amorphous B–Al–Ba–Ge–O (16.7 at.% B, 14.3 at.% Al, 6.9 at.% Ba, 2.9 at.% Ge and 59.2 at.% O) by ML-r²SCAN+rVV10 (remark: a learned potential made the glass) → ρ 3.3 g/cm³